formula	functional	remark	interface separation energy [J/m2]
In(101) on a PtSi(011) substrate	ML-r2SCAN+rVV10	this method failed a lab check	1.6
Os(0001) on ZrSi(210) (FeB structure)	ML-r2SCAN+rVV10	this method failed a lab check	4.2
La(001) on a PbWO$_4$(001) substrate	ML-r2SCAN+rVV10	this method failed a lab check	2.1
Ca(111) on a CaSnO$_3$(001) substrate	ML-r2SCAN+rVV10	this method failed a lab check	3.1
TiN(001) on a ThO$_2$(111) substrate	ML-r2SCAN+rVV10	this method failed a lab check	0.8
Cr(110) on a Ni$_2$B(101) substrate	ML-r2SCAN+rVV10	this method failed a lab check	4.5
Pt(001) on ThO2(110) (fluorite structure)	ML-r2SCAN+rVV10	this method failed a lab check	1.6
Mg(0001) on a MgSiN$_2$(100) substrate	ML-r2SCAN+rVV10	this method failed a lab check	1.6
CuZn(110) on a BaO-terminated BaSnO$_3$(001) substrate	ML-r2SCAN+rVV10	this method failed a lab check	0.7
Au(001) on Hf-ended SrHfO3(101) (orthorhombic perovskite structure)	ML-r2SCAN+rVV10	this method failed a lab check	1.2
Au(001) on a Mo-terminated Mo$_2$B(001) substrate	ML-r2SCAN+rVV10	this method failed a lab check	3.9
Ca(111) on Si2N2O(110) (sinoite structure)	ML-r2SCAN+rVV10	this method failed a lab check	2.3
Fe(110) on a LiNbO$_3$(11$\bar{2}$0) substrate	ML-r2SCAN+rVV10	this method failed a lab check	1.8
Al(111) on a MoC(10$\bar{1}$1) substrate	ML-r2SCAN+rVV10	this method failed a lab check	3.2
Ti(0001) on a MoB(110) substrate	ML-r2SCAN+rVV10	this method failed a lab check	5.0
La(111) on a HfSi(111) substrate	ML-r2SCAN+rVV10	this method failed a lab check	2.6
RuAl(110) on a Ta$_2$O$_5$(110) substrate	ML-r2SCAN+rVV10	this method failed a lab check	1.3
Cu(111) on an Al$_2$SiO$_5$(101) substrate	ML-r2SCAN+rVV10	this method failed a lab check	0.7
TiN(001) on a NiGe(210) substrate	ML-r2SCAN+rVV10	this method failed a lab check	1.5
Zn(0001) on a Ti-terminated Ti$_2$AlN(0001) substrate	ML-r2SCAN+rVV10	this method failed a lab check	3.5
Y(0001) on a LaScO$_3$(010) substrate	ML-r2SCAN+rVV10	this method failed a lab check	2.4
Ni(001) on an InTaO$_4$(010) substrate	ML-r2SCAN+rVV10	this method failed a lab check	1.8
Be(0001) on MgF2(100) (rutile structure)	ML-r2SCAN+rVV10	this method failed a lab check	0.2
Zn(0001) on a BaWO$_4$(101) substrate	ML-r2SCAN+rVV10	this method failed a lab check	0.5
K(110) on YF3(001) (β-YF3 structure)	ML-r2SCAN+rVV10	this method failed a lab check	0.5
Os(0001) on a ZrC(110) substrate	ML-r2SCAN+rVV10	this method failed a lab check	4.8
Pb(001) on a CoSi$_2$(110) substrate	ML-r2SCAN+rVV10	this method failed a lab check	1.5
Mo(110) on an IrO$_2$(100) substrate	ML-r2SCAN+rVV10	this method failed a lab check	4.8
CoAl(110) on K-ended KMgF3(001) (cubic perovskite structure)	ML-r2SCAN+rVV10	this method failed a lab check	0.3
Mo(110) on a KTaO$_3$(110) substrate	ML-r2SCAN+rVV10	this method failed a lab check	1.7
W(110) on SnO2(101) (rutile structure)	ML-r2SCAN+rVV10	this method failed a lab check	3.7
Mo(110) on a NbC(001) substrate	ML-r2SCAN+rVV10	this method failed a lab check	3.8